These calculated values have been blurred a little, so none is exact

Substitutional yttrium on the zirconium site adjacent to the hydrogen interstitial in monoclinic ZrO<sub>2</sub> was studied in approximate HSE06, where its pair binding energy for neutral pair from neutral constituents (energy cost of separating the pair) equals 4.75 eV.